Surrogate-model predictions

{"formula": "P63/mmc Ti(0001) on Pbcn W2C(010)", "xc": "estimated r2SCAN+rVV10", "W_sep [J m-2]": 5.69}
{"formula": "YPt3 (100)/KLaO2 (10-14) interface", "xc": "estimated r2SCAN+rVV10", "remark": "this method failed a lab check: work of separation", "W_sep [J m-2]": 1.11}